About these data: all values are estimated by a machine-learned model of the named method and are neither calculated nor measured. Some random noise has been added.

The ML-predicted r2SCAN+rVV10 data give the interfacial work of separation for Cu(111) on NiGe(111) with a sheet density of 7.4e14 Zr atoms per cm² where the two meet (remark: this method has passed no lab check, and failed one on pairs that react) as about 3.3 J m-2.
For the interface segregation energy (referenced to the dopant inside the semiconductor, negative if the best interface site attracts it) of Pt at an interstitial site at the interface of Si(111) with an overlayer of Ta2AlC (remark: an idealized interface), ML-predicted r2SCAN yields about -1.98 eV.
Property: complex binding energy (isolated defects minus complex) for neutral defects; system: the Hf_Si–Ni_Si pair in diamond cubic Si; ML-predicted HSE06 value: 1.7 eV.
Our ML-predicted r2SCAN estimate of the relaxed work of separation for an overlayer of Y(0001) on YF3(010) with 1.3e15 C atoms per square centimetre at the buried interface (remark: not checked against measurements) is about 1.0 J m-2.
The predicted attachment energy (one extra neutral interstitial joining a neutral cluster, positive if bound) for an extra vanadium atom between lattice sites trapped by a cluster of one Se substituted next to a vacancy in diamond-cubic germanium (Fd-3m), using ML-predicted HSE06, is 3.02 eV.
The predicted pair binding energy (isolated defects minus complex) for neutral defects for the oxygen-sulfur pair (O_i–S_O) in α-tin monoxide (P4/nmm, No. 129), using ML-predicted HSE06, is -0.4 eV.
System: the vacancy-dopant cluster Se2V in α-germanium after capturing an interstitial Zn atom; functional: ML-predicted HSE06; trap binding energy (last interstitial only, all species neutral, positive if trapped): 3.7 eV.
ML-predicted r2SCAN | an interstitial C atom at the interface of Ge(110) with an overlayer of TaPd2 (relaxed from COD 1523675) (remark: an idealized interface) | interface segregation energy (referenced to the dopant inside the semiconductor, negative if the best interface site attracts it) | about -1.7 eV
Entry for Y on Sc's site next to interstitial Fe in cubic Sc2O3 (Ia-3): ML-predicted HSE06 pair binding energy (positive means attraction) for neutral defects = 0.7 eV.
